Machine-learning estimates, not calculations

[ML-predicted r2SCAN+rVV10] P3121 IrGe4(10-10) on Pm-3m TiTc(100): work of separation per unit area = 4.19 J/m^2
[ML-predicted r2SCAN+rVV10] Ti₂AlN(0001) grown on yttrium monosilicide (001): work of separation per unit area = 3 J/m^2
[ML-predicted r2SCAN+rVV10] ditungsten boride (101) grown on Ir₂Si(010): work of separation per unit area = 4.86 J/m^2
[ML-predicted r2SCAN+rVV10] P63mc CdSe(11-20) on P-1 Mg2V2O7(001): work of separation per unit area = 0.35 J/m^2
[ML-predicted r2SCAN+rVV10] rubidium chloride (100) grown on Ca₄As₂O(001): work of separation per unit area = 0.7 J/m^2
[ML-predicted r2SCAN+rVV10] nickel germanide (101) grown on Hf₃Ge₂(100): work of separation per unit area = 3.3 J/m^2
[ML-predicted r2SCAN+rVV10] dimolybdenum nitride (100) grown on SrAgP(101̄0) (remark: this method failed a lab check: work of separation): work of separation per unit area = 1.55 J/m^2
[ML-predicted r2SCAN+rVV10] rhodium(110) grown on TiNb₃O₆(101̄1) (remark: this method failed a lab check: work of separation): work of separation per unit area = 1.8 J/m^2
[ML-predicted r2SCAN+rVV10] indium(101) bonded to tantalum pentoxide (100) (remark: this method failed a lab check: a work of adhesion's change between two substrates): interface separation energy = 0.54 J/m^2
[ML-predicted r2SCAN+rVV10] tungsten(110) bonded to beryllium oxide (112̄0) (remark: this method failed a lab check: a work of adhesion's change between two substrates): interface separation energy = 1.37 J/m^2
[ML-predicted r2SCAN+rVV10] thulium(0001) grown on tantalum disilicide (101̄0): work of separation per unit area = 3.63 J/m^2
[ML-predicted r2SCAN+rVV10] CaIn₂P₂(101̄0) grown on RbLuS₂(101̄4): work of separation per unit area = 0.5 J/m^2
[ML-predicted r2SCAN+rVV10] Pd₃Sn(100) grown on triiron silicide (100): work of separation per unit area = 4.78 J/m^2
[ML-predicted r2SCAN+rVV10] copper indium diselenide (103) grown on lithium niobite (0001): work of separation per unit area = 0.87 J/m^2
[ML-predicted r2SCAN+rVV10] zinc(0001) bonded to corundum-type gallium oxide (0001) (remark: this method failed a lab check: a work of adhesion's change between two substrates): interface separation energy = 1.15 J/m^2
[ML-predicted r2SCAN+rVV10] Fm-3m SnF3(110) on Fm-3m CoO(100): work of separation per unit area = 1.05 J/m^2
[ML-predicted r2SCAN+rVV10] Fm-3m Pt(111) on Pnma Sn2S3(101) (remark: this method failed a lab check: work of separation): work of separation per unit area = 1.51 J/m^2
[ML-predicted r2SCAN+rVV10] Im-3m Na(100) on P4/mmm CoPt(001): work of separation per unit area = 1.98 J/m^2
[ML-predicted r2SCAN+rVV10] R-3m PtCoO2(01-12) on Fm-3m PtIn2(110): work of separation per unit area = 1.89 J/m^2
[ML-predicted r2SCAN+rVV10] In(101) on Si3N4(10−10) (β-silicon nitride structure) (remark: this method failed its lab check): interface separation energy = 1.01 J/m^2
[ML-predicted r2SCAN+rVV10] platinum(100) grown on Co₂MnGe(100): work of separation per unit area = 5.44 J/m^2
[ML-predicted r2SCAN+rVV10] indium monotelluride (111) grown on YGe₃(001): work of separation per unit area = 1.03 J/m^2
[ML-predicted r2SCAN+rVV10] Pt₃Sn(111) bonded to molybdenum mononitride (101̄1) (remark: this method has passed no lab check, and failed one on pairs that react): interface separation energy = 2.74 J/m^2
[ML-predicted r2SCAN+rVV10] CuNbO₃(110) grown on BeO₂H₂(001): work of separation per unit area = 1.44 J/m^2